Estimates, from a fitted model

# ML-estimated Young's modulus [GPa]; ML-estimated bulk modulus [GPa]
Ti2AlC0.33N0.67 is 291 164
TmFe3N3 (thulium iron nitride) is 215 153
intermetallic PmCe is 40.5 27.5
intermetallic Tm0.95Sc0.05 is 71 46.4
Zr3SiC2 is 298 174
GdGeNi is 130 104
ErNbWC3 (erbium niobium tungsten carbide) is 387 245
Mn0.108Ti0.432Ta0.22V0.24C is 458 268
SiO2.03Na0.048S0.012 is 96 57
Ge0.87Ga0.13Te is 52 36.5
TlSr3IrO6 is 120 113
intermetallic CoW2 is 340 319
FeMn7O12 (iron manganese oxide) is 152 172
Fe2.13Ge1.87N0.86 is 183 144
intermetallic TiW2 is 265 245
Hf0.1Ta0.9B2 is 543 319
intermetallic Fe0.89Ni0.11 is 181 146
NaYZrTaNbB5 is 269 151
orthorhombic intermetallic Gd3Al1.3Co2.7 [Cmcm] is 87 71
TiZn is 134 107
Ge0.618Sn0.412Te is 38.7 33.6
LaTa3S9 is 88 71
AuAl2Ge (gold aluminum germanide) is 94 99
SrGa4H20N2 is 18.9 11.4
SnTe2 (tin telluride) is 36.7 29.0
Ta5In2C3 is 275 211
Hf0.75Nb0.25B2 (hafnium niobium boride) is 547 260
intermetallic Ta0.14Y0.86 is 65 47.3
IMo2 is 69 64
LiCrGe is 96 61
CaEuFe5O10 (calcium europium iron oxide) is 176 169
LaMnB4 (lanthanum manganese boride) is 332 171